Approximate values from a learned model for known or invented materials:

## Cs2LiMnSn2As3 (Amm2)
ML-r2SCAN+rVV10 results
mean electron effective mass: 0.64 electron masses

## Cs$_2$Pb$_2$Ti$_2$O$_7$ (P$\bar{3}$m1)
ML-r²SCAN results
mean electron effective mass: 0.93 electron masses

## (B3P4H16)(BF4) (Cm)
ML-r2SCAN+rVV10 results
mean electron effective mass: 1.10 electron masses

## LiSi$_2$As$_3$ (Cmc2$_1$)
ML-r²SCAN results
mean electron effective mass: 0.45 electron masses

## SbS$_4$ (C2/c)
ML-r2SCAN+rVV10 results
mean electron effective mass: 0.83 electron masses

## Cs9Tl4Bi3Pb11 (Pnma)
ML-r²SCAN results
mean electron effective mass: 0.97 electron masses

## BaRa$_4$SrW$_2$O$_{12}$ (P222)
ML-r²SCAN results
mean electron effective mass: 1.02 electron masses

## CsGd2Mg2RbTe6 (Cmcm)
ML-r2SCAN+rVV10, without spin-orbit coupling results
mean electron effective mass: 2.15 electron masses

## CsSnBH (P2$_1$2$_1$2$_1$)
ML-r2SCAN+rVV10 results
mean electron effective mass: 0.76 electron masses

## Ba3Al2TeO9 (P-3m1)
ML-r²SCAN results
mean electron effective mass: 0.36 electron masses

## NbO$_2$F (Amm2)
ML-r²SCAN results
mean electron effective mass: 0.56 electron masses

## Y$_{12}$Mg$_{10}$HgS$_{29}$ (C2/m)
ML-r2SCAN+rVV10 results
mean electron effective mass: 0.76 electron masses

## ZnAlPS (Pmn21)
ML-r²SCAN results
mean electron effective mass: 0.42 electron masses

## Ca$_2$InTaO$_6$ (C2/m)
ML-r²SCAN results
mean electron effective mass: 0.74 electron masses

## Ba$_2$SrZnCd$_3$Te$_7$ (Immm)
ML-r2SCAN+rVV10 results
mean electron effective mass: 0.29 electron masses

## MgMn$_4$Pb$_3$Cl$_{22}$ (C2/c)
ML-r2SCAN+U+rVV10 results
mean electron effective mass: 6.7 electron masses